AgORb (Pmma, #51) by ML-r2SCAN+rVV10 shifted to the HSE06 gap => refractive index at 589 nm for light polarized along c 1.98
P₃Si (Pbam, #55) by ML-r2SCAN shifted to the HSE06 gap => refractive index at 589 nm for light polarized along c 3.37
CaO₉Sr₃Ta₂ (P3̄m1, #164) by ML-r2SCAN shifted to the HSE06 gap => refractive index at 589 nm for light polarized along c 1.99
BiBr₃ (R3̄, #148) by ML-r2SCAN shifted to the HSE06 gap with spin–orbit coupling => refractive index at 589 nm for light polarized along c 2.63
Al₄Ba₅O₁₄Te (P4/mnc, #128) by ML-r2SCAN shifted to the HSE06 gap => refractive index at 589 nm for light polarized along c 1.88
Al₄CdMgS₈ (P3, #143) by ML-r2SCAN+rVV10 shifted to the HSE06 gap => refractive index at 589 nm for light polarized along c 2.23
TlNa2SbCl6 (R3) by ML-r2SCAN+rVV10 shifted to the HSE06 gap => refractive index at 589 nm for light polarized along c 1.96
AcBiO₃ (P2₁/c, #14) by ML-r2SCAN+rVV10 shifted to the HSE06 gap => refractive index at 589 nm for light polarized along c 2.25
O₇Sr₃Ti₂ (I4/mmm, #139) by ML-r2SCAN shifted to the HSE06 gap => refractive index at 589 nm for light polarized along c 2.22
FO₄PSn (P4/n, #85) by ML-r2SCAN shifted to the HSE06 gap => refractive index at 589 nm for light polarized along c 1.68
Cu2MgSnSe4 (Pmn21) by ML-r2SCAN shifted to the HSE06 gap => refractive index at 589 nm for light polarized along c 3.12
CdFHO (Pnma, #62) by ML-r2SCAN shifted to the HSE06 gap => refractive index at 589 nm for light polarized along c 1.68
ClCrH₆O₆PSe₂ (Pnma, #62) by ML-r2SCAN shifted to the HSE06 gap => refractive index at 589 nm for light polarized along c 1.74
MoO₈SnTl₂ (Cmmm, #65) by ML-r2SCAN shifted to the HSE06 gap => refractive index at 589 nm for light polarized along c 2.66
CoO₂Rb (I4̄2d, #122) by ML-r2SCAN+U shifted to the HSE06 gap => refractive index at 589 nm for light polarized along c 2.16
Ba₃O₉Ru₂Zr (P6₃/mmc, #194) by ML-r2SCAN shifted to the HSE06 gap => refractive index at 589 nm for light polarized along c 2.56